Be3Si/HfO2 stack by ML-r2SCAN (remark: a learned potential made the glass; this method failed a lab check) → effective metal work function 3.40 eV
crystalline IrTa/HfO2 stack by ML-r2SCAN (remark: a learned potential made the glass; this method failed a lab check) → effective metal work function 4.16 eV
largely disordered Zr3Ni on amorphous Al2O3 with 4.5 O/nm² between them by ML-r2SCAN (remark: a learned potential made the glass; this method failed a lab check) → effective metal work function 3.55 eV
crystalline MoNb/Al2O3 stack, with 4.5 interfacial O atoms per nm² by ML-r2SCAN (remark: a learned potential made the glass; this method failed a lab check) → effective metal work function 4.35 eV
crystalline Ti3AlN4 on amorphous ZrO2 by ML-r2SCAN (remark: a learned potential made the glass; this method failed a lab check) → effective metal work function 3.61 eV
Hf3Ru on amorphous ZrO2 with 2 O/nm² between them by ML-r2SCAN (remark: a learned potential made the glass; this method failed a lab check) → effective metal work function 3.62 eV
crystalline IrZr/Al2O3 stack, with 4.5 interfacial O atoms per nm² by ML-r2SCAN (remark: a learned potential made the glass; this method failed a lab check) → effective metal work function 4.02 eV
crystalline MoW/HfO2 stack, with 4.5 interfacial O atoms per nm² by ML-r2SCAN (remark: a learned potential made the glass; this method failed a lab check) → effective metal work function 4.20 eV
crystalline MoTiN2/HfO2 stack by ML-r2SCAN (remark: a learned potential made the glass; this method failed a lab check) → effective metal work function 3.83 eV
crystalline Ta3Al/ZrO2 stack, with 7 interfacial O atoms per nm² by ML-r2SCAN (remark: a learned potential made the glass; this method failed a lab check) → effective metal work function 3.79 eV
MgRu on amorphous ZrO2 by ML-r2SCAN (remark: a learned potential made the glass; this method failed a lab check) → effective metal work function 3.56 eV
crystalline Nb3Ta/Al2O3 stack, with 7 interfacial O atoms per nm² by ML-r2SCAN (remark: a learned potential made the glass; this method failed a lab check) → effective metal work function 4.29 eV